Surrogate-model predictions

When a pair made of a niobium-for-copper substitution and a carbon-for-oxygen substitution in cuprite copper(I) oxide is calculated with ML-estimated DFT-HSE06 (remark: shallow levels aren't counted), the transition level above valence band (+1/0) is 0.79 eV.
We ran surrogate DFT-HSE06 on a pair made of interstitial nitrogen and a bromine-for-oxygen substitution in monoclinic hafnia (space group P2₁/c) and found that its binding energy (positive if they attract) (Br_O(+3) + N_i(+3) → Br_O–N_i(+6)) is -1.3 eV.
When F on O's site next to interstitial Li in α-Al2O3 (space group R-3c) is calculated with estimated DFT-HSE06 (remark: shallow levels aren't counted), the transition level above valence band (0/-2) is 7.77 eV.
When a pair made of gallium on the arsenic site and a cadmium-for-gallium substitution in zinc-blende gallium(III) arsenide (space group F-43m) is calculated with ML-DFT-HSE06, the binding energy (positive if they attract) (Fermi level at mid-gap) is 0.33 eV.
When La on B's site next to interstitial H in h-BN (space group P63/mmc) is calculated with ML-estimated DFT-HSE06, the binding energy (positive if they attract) (La_B(0) + H_i(-1) → La_B–H_i(-1)) is 1.16 eV.
We ran estimated DFT-HSE06 on a pair made of an antimony-for-silicon substitution and a fluorine-for-oxygen substitution in quartz (silicon dioxide) (space group P3₂21) and found that its binding energy (positive if they attract) (between neutral defects) is 4.56 eV.
When a pair made of an oxygen-for-nitrogen substitution and a manganese-for-aluminum substitution in 2H-aluminum nitride is calculated with ML-predicted DFT-HSE06 (remark: shallow levels aren't counted), the transition level above valence band (+1/0) is 1.54 eV.
We ran estimated DFT-HSE06 on a pair made of a fluorine-for-oxygen substitution and an arsenic-for-zirconium substitution in monoclinic zirconium dioxide (space group P2₁/c) (remark: shallow levels aren't counted) and found that its transition level below conduction band (0/-2) is 0.86 eV.
We ran ML-DFT-HSE06 on Be on Zr's site next to Cu on Zr's site in HfZrO4 (space group Pc) (an ordered alloy) (remark: shallow levels aren't counted) and found that its transition level above valence band (-3/-4) is 2.31 eV.
We ran ML-DFT-HSE06 on a pair made of nitrogen on the silicon site and a germanium-for-silicon substitution in β-silicon nitride (space group P6₃/m) and found that its binding energy (positive if they attract) (Ge_Si(0) + N_Si(+2) → Ge_Si–N_Si(+2)) is 0.22 eV.
When I migration by the interstitial mechanism in InGaAs2 (space group P-4m2) (ordered zinc-blende, charge -1) is calculated with ML-estimated DFT-HSE06, the migration barrier is 0.8 eV.
We ran ML-estimated DFT-HSE06 on N on O's site next to a vacancy of N in Si2N2O (space group Cmc21) (remark: shallow levels aren't counted) and found that its transition level above valence band (+1/0) is 1.18 eV.
We ran estimated DFT-r2SCAN on Reᵢ diffusion in titania (space group P4₂/mnm) (rutile, q = +3) and found that its migration barrier is 2.03 eV.
We ran surrogate DFT-HSE06 on a pair made of silicon on a lattice site and indium on a lattice site in diamond-cubic germanium (space group Fd-3m) and found that its binding energy (positive if they attract) (between neutral defects) is 0 eV.
When a pair made of a native gallium interstitial and interstitial carbon in hexagonal gallium(III) nitride is calculated with ML-predicted DFT-HSE06 (remark: shallow levels aren't counted), the transition level above valence band (0/-1) is 3.19 eV.
When a pair made of interstitial lithium and an arsenic-for-silicon substitution in 4H-silicon carbide is calculated with ML-predicted DFT-HSE06, the binding energy (positive if they attract) (As_Si(+1) + Li_i(+1) → As_Si–Li_i(+2)) is -0.39 eV.
We ran estimated DFT-HSE06 on a pair made of a beryllium-for-lanthanum substitution and a barium-for-lanthanum substitution in hexagonal lanthana and found that its binding energy (positive if they attract) (Fermi level at the conduction band's bottom) is -0.05 eV.
When Auᵢ diffusion in boron arsenide (space group F-43m) (zinc-blende, q = -1) is calculated with ML-predicted DFT-HSE06, the migration barrier is 1.21 eV.
We ran ML-predicted DFT-HSE06 on Be on C's site next to interstitial F in C (space group Fd-3m) (remark: shallow levels aren't counted) and found that its transition level above valence band (-1/-2) is 3.34 eV.
We ran ML-predicted DFT-HSE06 on Fᵢ diffusion in gallium(III) phosphide (space group F-43m) (zinc-blende, q = +1) and found that its migration barrier is 1.95 eV.
We ran ML-estimated DFT-r2SCAN on Zn migration by the vacancy mechanism in Si (space group Fd-3m) (diamond-cubic, on Si's site, paired with a vacancy of Si, charge +2) and found that its migration barrier is 1.17 eV.
We ran estimated DFT-HSE06 on Br migration by the interstitial mechanism in SnO2 (space group P42/mnm) (rutile, charge +3) and found that its migration barrier is 1.22 eV.
We ran ML-predicted DFT-HSE06 on a pair made of a phosphorus-for-zinc substitution and a calcium-for-zinc substitution in wurtzite zinc(II) oxide and found that its binding energy (positive if they attract) (Ca_Zn(0) + P_Zn(+3) → Ca_Zn–P_Zn(+3)) is 0.26 eV.
We ran estimated DFT-HSE06 on a pair made of a native gallium interstitial and a magnesium-for-gallium substitution in monoclinic gallium(III) oxide and found that its binding energy (positive if they attract) (between neutral defects) is 4.17 eV.
When a pair made of interstitial manganese and an arsenic-for-oxygen substitution in cubic scandia is calculated with ML-DFT-HSE06, the binding energy (positive if they attract) (As_O(-1) + Mn_i(+2) → As_O–Mn_i(+1)) is 1.53 eV.
When a pair made of a silicon-for-sulfur substitution and a selenium-for-sulfur substitution in 2H-molybdenum disulphide is calculated with ML-estimated DFT-HSE06 (remark: shallow levels aren't counted), the transition level above valence band (0/-1) is 0.8 eV.
When a pair made of interstitial chromium and a chlorine-for-sulfur substitution in 2H-tungsten disulphide (space group P6₃/mmc) is calculated with ML-predicted DFT-HSE06 (remark: shallow levels aren't counted), the transition level above valence band (+2/+1) is 0.35 eV.